Q: What does ML-DFT-r2SCAN give for CoFeMg14O16(100) surface (No. 47) (from the bulk band edges)?
A: The ionization energy is 3.09 eV.